LaPdGe₃ (Cmcm), neutral germanium monovacancy, under germanium-rich conditions by ML-r2SCAN => energy of formation 0.79 eV
CuInSnS₄ (I4̄) by ML-r2SCANh => static dielectric constant 9.2
HgNiO₂ (P6₃/mmc) by ML-r2SCAN+U => effective hole mass 1.82 m_e
Ba₅O₆ (P4₁) by ML-r2SCAN+U => formation enthalpy -2.64 eV/atom
Al₂VO₄ (Imma) by ML-r2SCAN+U (remark: without LO-TO splitting) => highest phonon wavenumber at q = 0 (without LO–TO splitting) 785 cm-1
a-Hf₂₁.₈Sc₂₁.₈O₁₆.₉N₃₉.₅ by ML-r2SCAN (remark: a learned potential made the glass) => low-frequency dielectric constant 25.2
YBiSe₃ (P2₁/m), selenium self-interstitial, growth conditions most conducive to defect formation by ML-r2SCAN+rVV10 with HSE06 band edges (remark: further charges may be stable) => E_form (E_F at midgap) 1.18 eV
As₂O(SO₄)₂ (P4₁2₁2) by ML-r2SCAN => effective hole mass 4.1 m_e
Na₂₄Mg₃ZnO₁₆ (P2₁/c) by ML-r2SCAN+rVV10 => incompressibility 61 GPa
SnTe (Pnma), tin–tellurium anti-site defect pair, charge: 0 by ML-r2SCAN+rVV10 => formation energy of a close antisite pair 1.93 eV
hexagonal potassium antimonide (0001) covered by tetragonal Ba₂Nb₅O₉ (001) by ML-r2SCAN+rVV10 with HSE06 band edges (remark: this method failed a lab check) => Φ_Bn 0.01 eV
ZrTi₆Bi₆ (P6/mmm) by ML-r2SCAN => predicted E_gap 0.00 eV
aluminum-tantalum-niobium metallic glass (38 at.% Al, 34 at.% Ta and 28 at.% Nb) by ML-r2SCAN (remark: a learned potential made the glass) => dens. 9.35 g/cm³
amorphous germanium-antimony-sulfur (4 at.% Ge, 73 at.% Sb and 23 at.% S) by ML-r2SCAN+rVV10 (remark: a learned potential made the glass) => modulus of elasticity in tension 29.3 GPa
(011)-oriented Sc₂(SeO₄)₃ surface (P2₁/c), from the bulk band edges by ML-r2SCAN+U => valence band maximum below the vacuum level 9.04 eV
Ba₈Ga₂₈Pd₃Pt (P1̄) by ML-HSE06 => predicted E_gap 0.00 eV